Surrogate-model predictions

Task: estimate the surrogate DFT-HSE06 result for the In<sub>Hf</sub>–Y<sub>Hf</sub> pair in hafnium orthosilicate in I4<sub>1</sub>/amd, #141.
Answer: pair binding energy (positive if bound) for (In<sub>Hf</sub>-Y<sub>Hf</sub>)<sup>1+</sup> formed from In<sub>Hf</sub><sup>1+</sup> + Y<sub>Hf</sub><sup>0</sup> 0.28 eV

Task: estimate the surrogate DFT-HSE06 result for the As<sub>N</sub>–Sn<sub>Al</sub> pair in 2H-aluminum nitride.
Answer: pair binding energy (positive if bound) for (As<sub>N</sub>-Sn<sub>Al</sub>)<sup>4+</sup> formed from As<sub>N</sub><sup>3+</sup> + Sn<sub>Al</sub><sup>1+</sup> -1.23 eV

Task: estimate the ML-predicted DFT-HSE06 result for the Ti<sub>Zn</sub>–Fe<sub>i</sub> pair in wurtzite zinc(II) oxide.
Answer: pair binding energy (positive if bound) for neutral pair from neutral constituents 0.16 eV

Task: estimate the ML-estimated DFT-HSE06 result for the Be<sub>i</sub>–Ga<sub>i</sub> pair in wurtzite gallium(III) nitride.
Answer: pair binding energy (positive if bound) for Fermi energy at mid-gap -1.39 eV

Task: estimate the ML-estimated DFT-HSE06 result for the Fe<sub>Ga</sub>–Li<sub>i</sub> pair in zinc-blende gallium(III) arsenide in F-43m, #216.
Answer: pair binding energy (positive if bound) for (Fe<sub>Ga</sub>-Li<sub>i</sub>)<sup>0</sup> formed from Fe<sub>Ga</sub><sup>1-</sup> + Li<sub>i</sub><sup>1+</sup> 0.48 eV

Task: estimate the surrogate DFT-HSE06 result for the Cu<sub>i</sub>–Cu<sub>i</sub> pair in monoclinic hafnium dioxide (remark: shallow levels aren't counted).
Answer: (3+/2+) charge transition level below the CBM 3.51 eV

Q: What does ML-predicted DFT-HSE06 give for the Be<sub>Sr</sub>–Fe<sub>Ti</sub> pair in tetragonal strontium titanium oxide?
A: The pair binding energy (positive if bound) for Fermi energy at mid-gap is -0.01 eV.

Task: estimate the ML-estimated DFT-HSE06 result for Al on La's site next to Sn on La's site in hexagonal La2O3 in P-3m1.
Answer: pair binding energy (positive if bound) for (Al<sub>La</sub>-Sn<sub>La</sub>)<sup>2+</sup> formed from Al<sub>La</sub><sup>1+</sup> + Sn<sub>La</sub><sup>1+</sup> 0.17 eV

Q: What does ML-estimated DFT-HSE06 give for As migration by the interstitial mechanism in ZrSiO4 in I41/amd (zircon-type, charge +1)?
A: The migration barrier is 0.67 eV.

Q: What does surrogate DFT-HSE06 give for the Mn<sub>Ga</sub>–P<sub>Sb</sub> pair in zinc-blende gallium antimonide?
A: The pair binding energy (positive if bound) for Fermi energy at the valence band edge is 0.18 eV.

Q: What does ML-estimated DFT-HSE06 give for Sb on Ge's site next to interstitial Na in α-quartz GeO2 in P3121 (remark: shallow levels aren't counted)?
A: The (2+/0) charge transition level above the VBM is 3.29 eV.

Task: estimate the estimated DFT-HSE06 result for Ca on Al's site next to Hf on Al's site in α-Al2O3 in R-3c (remark: shallow levels aren't counted).
Answer: (2+/1+) charge transition level above the VBM 0.31 eV

Q: What does estimated DFT-HSE06 give for the In<sub>Si</sub>–H<sub>i</sub> pair in 4H-silicon carbide in P6<sub>3</sub>mc, #186?
A: The pair binding energy (positive if bound) for neutral pair from neutral constituents is 3.17 eV.

Q: What does surrogate DFT-HSE06 give for interstitial Cl next to interstitial Li in diamond cubic Si in Fd-3m?
A: The pair binding energy (positive if bound) for (Cl<sub>i</sub>-Li<sub>i</sub>)<sup>0</sup> formed from Cl<sub>i</sub><sup>0</sup> + Li<sub>i</sub><sup>1+</sup> + e⁻ is 0.68 eV.

Task: estimate the ML-DFT-r2SCAN result for vacancy-assisted diffusion of substitutional S on C sites in carbon in Fd-3m, #227 (diamond-cubic, q = +2).
Answer: migration barrier 7.9 eV

Q: What does estimated DFT-HSE06 give for a substitutional N impurity at the O site paired with a vanadium interstitial in monoclinic zirconium oxide in P2<sub>1</sub>/c, #14?
A: The pair binding energy (positive if bound) for (N<sub>O</sub>-vanadium<sub>i</sub>)<sup>5+</sup> formed from N<sub>O</sub><sup>2+</sup> + vanadium<sub>i</sub><sup>3+</sup> is -0.6 eV.

Task: estimate the surrogate DFT-HSE06 result for the As<sub>Ga</sub>–Ti<sub>In</sub> pair in IGZO in P2/m, #10 (chemically ordered alloy).
Answer: pair binding energy (positive if bound) for (As<sub>Ga</sub>-Ti<sub>In</sub>)<sup>3+</sup> formed from As<sub>Ga</sub><sup>2+</sup> + Ti<sub>In</sub><sup>1+</sup> -0.48 eV

Task: estimate the ML-estimated DFT-HSE06 result for the H<sub>i</sub>–Li<sub>i</sub> pair in α-quartz silicon dioxide in P3<sub>2</sub>21, #154 (remark: shallow levels aren't counted).
Answer: (2+/0) charge transition level above the VBM 3.59 eV

Task: estimate the ML-predicted DFT-HSE06 result for the C<sub>Ga</sub>–N<sub>i</sub> pair in β-gallia in C2/m, #12 (remark: shallow levels aren't counted).
Answer: (4+/3+) charge transition level above the VBM 0.52 eV

Task: estimate the ML-predicted DFT-HSE06 result for the Ge<sub>i</sub>–K<sub>i</sub> pair in zinc-blende Si<sub>0.5</sub>Ge<sub>0.5</sub> (chemically ordered alloy).
Answer: pair binding energy (positive if bound) for neutral pair from neutral constituents 0.41 eV

Task: estimate the ML-estimated DFT-HSE06 result for the B<sub>Hf</sub>–Zn<sub>Zr</sub> pair in ordered Hf<sub>0.5</sub>Zr<sub>0.5</sub>O<sub>2</sub> in Pc, #7 (chemically ordered alloy).
Answer: pair binding energy (positive if bound) for Fermi energy at mid-gap 0.2 eV

Q: What does ML-DFT-r2SCAN give for migration of the C interstitial in dicopper oxide in Pn-3m, #224 (cuprite, q = +4)?
A: The migration barrier is 1.32 eV.

Q: What does ML-predicted DFT-HSE06 give for F on O's site next to K on In's site in bixbyite In2O3 in Ia-3 (remark: shallow levels aren't counted)?
A: The (0/1-) charge transition level above the VBM is 0.73 eV.

Task: estimate the ML-estimated DFT-HSE06 result for the I<sub>N</sub>–Si<sub>N</sub> pair in β-silicon nitride (remark: shallow levels aren't counted).
Answer: (1-/3-) charge transition level above the VBM 5.62 eV